Approximate values from a learned model for real and hypothetical materials:

When TlAsO3 in P21 is calculated with ML-r2SCAN (remark: without LO-TO splitting), the highest optical phonon frequency at Γ is 900 cm-1.
When 3C-SiC(110) contacted by ScAs is calculated with ML-r2SCAN with HSE06 band edges (remark: this method failed a lab check), the Schottky barrier to the conduction band is 0.6 eV.
We ran ML-r2SCAN on DyBr2Cl(100) surface in C2/m, No. 12 and found that its surface formation energy is 0.0 J m-2.
We ran ML-r2SCAN on amorphous Zr91Ta9 oxide (remark: a learned potential made the glass) and found that its static relative permittivity ε_r is 24.
When Mo5CO2N2 in R-3m is calculated with ML-r2SCAN, the bulk modulus K is 298 GPa.
When K3Ra2UO6 in C2/m, No. 12 is calculated with ML-HSE06, the predicted band gap is 3.4 eV.
We ran ML-r2SCAN on La3Pd on amorphous ZrO2 (remark: a learned potential made the glass; this method failed a lab check) and found that its Φ_m,eff is 3.6 eV.
We ran ML-r2SCAN on ScPdCuZn in Pmmm, No. 47 and found that its formation enthalpy is -0.5 eV per atom.